Formula	Space group	Case	Theory	Result
SiP	R3m	temperature: 300 K	ML-r²SCAN+rVV10	phonon thermal conductivity of the isotopically pure crystal 85 W m-1 K-1
RaMo₃O₁₀	P2₁/c	temperature: 300 K	ML-r²SCAN+rVV10	phonon thermal conductivity of the isotopically pure crystal 1.6 W m-1 K-1
Cu₂Ga₃AsSe₂S₂	I4̄m2	-	ML-r2SCAN	r2SCAN-BTE orientationally averaged lattice thermal conductivity at 300 K in the isotopically pure limit 9 W m-1 K-1
Sr3Ir2H12	P-3m1	at 300 K	ML-r2SCAN	phonon thermal conductivity of the isotopically pure crystal 4 W m-1 K-1
OsSbTe	P2₁/c	temperature: 300 K	ML-r2SCAN	phonon thermal conductivity of the isotopically pure crystal 23 W m-1 K-1
Li4Ag28S7OF24	P2/c	at 300 K	ML-r2SCAN	phonon thermal conductivity of the isotopically pure crystal 0.5 W m-1 K-1
ScAsS₃	R3̄	temperature: 300	ML-r2SCAN	r2SCAN-BTE orientationally averaged lattice thermal conductivity at 300 K in the isotopically pure limit 4 W m-1 K-1
Cs4VIn7Te11	P-6m2	at 300 K	ML-r2SCAN	phonon thermal conductivity of the isotopically pure crystal 0.5 W m-1 K-1
KNaCaSnS₄	Cc	-	ML-r2SCAN	r2SCAN-BTE orientationally averaged lattice thermal conductivity at 300 K in the isotopically pure limit 0.9 W m-1 K-1
Mg2YFe3O8	C2/c	at 300 K	ML-r²SCAN+U	phonon thermal conductivity of the isotopically pure crystal 12 W m-1 K-1
Sr₃Ga₂Bi₁₀P₂S₁₈	P1̄	-	ML-r2SCAN	r2SCAN-BTE orientationally averaged lattice thermal conductivity at 300 K in the isotopically pure limit 0.6 W m-1 K-1
PdP₂	P2₁/c	-	ML-r2SCAN	r2SCAN-BTE orientationally averaged lattice thermal conductivity at 300 K in the isotopically pure limit 42 W m-1 K-1
MgZnNiTi₃O₉	P3	temperature: 300 K	ML-r²SCAN+U	phonon thermal conductivity of the isotopically pure crystal 6 W m-1 K-1
Fr₃InSe₃	P2₁/c	temperature: 300 K	ML-r²SCAN+rVV10	phonon thermal conductivity of the isotopically pure crystal 0.25 W m-1 K-1
Rb₃FeO₃	C2/m	temperature: 300 K	ML-r2SCAN	phonon thermal conductivity of the isotopically pure crystal 1.0 W m-1 K-1
LaHfIrO₆	P3̄1c	temperature: 300 K	ML-r2SCAN	phonon thermal conductivity of the isotopically pure crystal 3 W m-1 K-1
Mg₂HfO₄	C2/m	temperature: 300 K	ML-r2SCAN	phonon thermal conductivity of the isotopically pure crystal 14 W m-1 K-1
BaCr4S7	P21/c	-	ML-r2SCAN	r2SCAN-BTE orientationally averaged lattice thermal conductivity at 300 K in the isotopically pure limit 1.6 W m-1 K-1
B₂AsN	P4̄m2	temperature: 300 K	ML-r2SCAN	phonon thermal conductivity of the isotopically pure crystal 244 W m-1 K-1
BeAs2	P21/c	at 300 K	ML-r²SCAN+rVV10	phonon thermal conductivity of the isotopically pure crystal 44 W m-1 K-1
Y₂Rh₄O₉	P321	temperature: 300	ML-r2SCAN	r2SCAN-BTE orientationally averaged lattice thermal conductivity at 300 K in the isotopically pure limit 6 W m-1 K-1
KCd4Ga5S12	P312	at 300 K	ML-r²SCAN+rVV10	phonon thermal conductivity of the isotopically pure crystal 1.8 W m-1 K-1
KYPaPO₇	C2	temperature: 300 K	ML-r2SCAN	phonon thermal conductivity of the isotopically pure crystal 2.0 W m-1 K-1
MgSc₂S₄	P1̄	temperature: 300 K	ML-r2SCAN	phonon thermal conductivity of the isotopically pure crystal 6 W m-1 K-1